Rough figures, taken from calculations and perturbed at random.

Turning to cubic InP(110) grown on tetragonal LaOF(100), the approximate r2SCAN+rVV10 with HSE06 band edges valence offset (film less substrate) amounts to about 2.3 eV.
The approximate r2SCAN+rVV10 with HSE06 band edges value of the valence offset (film less substrate) for Fm-3m HfO2(111) on P4/ncc Sr3SiO5(101) is about -0.9 eV.
Method: approximate r2SCAN+rVV10 with HSE06 band edges; property: valence offset (film less substrate); structure: trigonal SrMg2N2(0001) grown on cubic InSb(111)A; value: -0.60 eV.
Next is orthorhombic KO(111) grown on rhombohedral ZnPtF6(01-12), where approximate r2SCAN+rVV10 with HSE06 band edges puts the valence offset (film less substrate) at 2.1 eV.
Method: approximate r2SCAN+rVV10 with HSE06 band edges; property: valence offset (film less substrate); structure: orthorhombic SrSnO3(010) grown on cubic CaS(100); value: -2.14 eV.
For hexagonal BN(0001) grown on tetragonal ZrO2(101), we find the approximate r2SCAN+rVV10 with HSE06 band edges valence offset (film less substrate) to be 2.09 eV.
In the approximate r2SCAN+rVV10 with HSE06 band edges description of cubic AlSb(110) grown on rhombohedral AlF3(11-20), the valence offset (film less substrate) is 7.56 eV.
The table lists the approximate r2SCAN+rVV10 with HSE06 band edges valence offset (film less substrate) for hexagonal CaAgP(10-10) grown on cubic PbSe(100) as 1.09 eV.
Within the approximate r2SCAN+rVV10 with HSE06 band edges approximation, the valence offset (film less substrate) for CsCl-type TlCl(110) grown on tetragonal Ga2AsP(100) [zincblende (110)] takes the value about -2.3 eV.
For a system consisting of orthorhombic InGaN2(100) [wurtzite (11-20)] grown on PbFCl-type LaSF(001), the approximate r2SCAN+rVV10 with HSE06 band edges valence offset (film less substrate) is 0.48 eV.
